Estimated by a model fitted to DFT

Task: estimate the ML-estimated HSE06 result for the nearest-neighbour configuration of As substituting for O and F on the O sublattice in monoclinic HfO2.
Answer: binding energy with the Fermi level at mid-gap 0.57 eV

Q: What does surrogate HSE06 give for a complex of boron on the aluminum site and zirconium substituting for aluminum in alpha-Al2O3 (space group R-3c)?
A: The equilibrium binding energy at the valence band's top is -0.15 eV.